C14H9BrO3S (space group P21) by ML-r2SCAN+rVV10 => estimated band-gap energy 3.0 eV
Na3DyMn3O3(AsO4)3 (space group P6_3/m, #176) by ML-r2SCAN+U (remark: 4f levels left out) => estimated band-gap energy 1.6 eV
CrMnPt4Mg2 (space group P4/mmm, #123) by ML-r2SCAN => estimated band-gap energy 0.0 eV
In8CAs7HS31 (space group P1, #1) by ML-r2SCAN+rVV10 => estimated band-gap energy 1.9 eV
ScPaTe4 (space group C2/m, #12) by ML-r2SCAN+rVV10 => estimated band-gap energy 0.7 eV
Mg8Al4P3O (space group P-3m1) by ML-r2SCAN => estimated band-gap energy 0.0 eV
CoSnNbO6 (space group Pnc2, #30) by ML-r2SCAN+U+rVV10 => estimated band-gap energy 2.1 eV
Cu13GeO12 (space group R-3m, #166) by ML-r2SCAN => estimated band-gap energy 0.0 eV
CuScS2 (space group R3m, #160) by ML-r2SCAN+rVV10 => estimated band-gap energy 0.9 eV
Rh2Ir2Pt (space group P-3m1) by ML-r2SCAN => estimated band-gap energy 0.0 eV
NiRu3P2 (space group Pmc2_1, #26) by ML-r2SCAN => estimated band-gap energy 0.0 eV
RaSnNbN3 (space group C2, #5) by ML-r2SCAN => estimated band-gap energy 1.7 eV
Sc8CuPd3 (space group P63mc) by ML-r2SCAN => estimated band-gap energy 0.0 eV
PaSc3Au12 (space group P4/mmm, #123) by ML-r2SCAN => estimated band-gap energy 0.0 eV
Y6SbLa4 (space group Cmcm, #63) by ML-r2SCAN => estimated band-gap energy 0.0 eV
Y3FeAl3Si2 (space group P-62m) by ML-r2SCAN => estimated band-gap energy 0.0 eV